Neural-network predictions for known or invented materials (not first-principles results).

## MgAl₂O₄(100)/BaCO₃(001)
ML-r2SCAN+rVV10 results
remark: this method failed a lab check
work of separation: 1.36 J/m²

## Si(111)/Ba₂ZnAs₂(010), fit 3
ML-r2SCAN+rVV10 results
remark: this method failed a lab check
work of separation: 1.24 J/m²

## Ca₂Ta₂O₇(110)/monoclinic HfO₂(101̄)
ML-r2SCAN+rVV10 results
remark: this method failed a lab check
work of separation: 1.69 J/m²

## R-3m PdCoO2(0001) on P6/mmm NbAu2(11-20)
ML-r2SCAN+rVV10 results
remark: this method failed a lab check
work of separation: 4.88 J/m²

## Pnma Sb2Se3(100) on Pm-3m CoGa(110)
ML-r2SCAN+rVV10 results
remark: this method failed a lab check
work of separation: 1.18 J/m²

## TiSe₂(0001)/PbTi₃O₇(001)
ML-r2SCAN+rVV10 results
remark: this method failed a lab check
work of separation: 0.36 J/m²

## Fm-3m HfN(100) on R-3m BaNiF6(11-20)
ML-r2SCAN+rVV10 results
remark: this method failed a lab check
work of separation: 4.36 J/m²

## CaMoO₄(001)/Mg₄Nb₂O₉(0001)
ML-r2SCAN+rVV10 results
remark: this method failed a lab check
work of separation: 0.89 J/m²